This document contains no calculations or measurements, only machine-learned estimates of what each named method would give. Some random noise has been added.

Checked the ML-DFT-HSE06 binding energy (positive if they attract) (between neutral defects) for the Nb(Ca)-As(F) complex in CaF₂ (calcium fluoride) (Fm-3m) and got about 6.2 eV.
Property: binding energy (positive if they attract) (between neutral defects); system: B on Ge's site next to H on O's site in rutile GeO2 (P42/mnm); ML-DFT-HSE06 value: about 1.44 eV.
ML-DFT-HSE06 | interstitial Co next to interstitial Cu in rutile TiO2 (P42/mnm) | E_bind (neutral pair from neutral constituents, positive if bound) | -0.2 eV
The ML-DFT-HSE06 pairing energy (positive if bound) for neutral defects for interstitial S next to interstitial W in HfO2 (Pca21) is about 4.5 eV.
